According to ML-r²SCAN+rVV10, CsGd2Ag3Te5 (space group Cmcm) has a conduction-band effective mass of 0.98 m0.